Learned estimates of DFT results for possibly hypothetical materials (not calculations).

We ran ML-r2SCAN+rVV10 on orthorhombic Ca(TaO₃)I (Pnma) and found that its electron effective mass is 1.54 m_0.
When trigonal Na₂Tl₅SbBr₇Cl₃ (P312) is calculated with ML-r2SCAN+rVV10, the electron effective mass is 0.69 m_0.
We ran ML-r2SCAN+rVV10 on orthorhombic TaI₂Cl₂ (Immm) and found that its electron effective mass is 2.11 m_0.
We ran ML-r2SCAN on tetragonal LiAuF₄ (I4/mcm) and found that its electron effective mass is 3.1 m_0.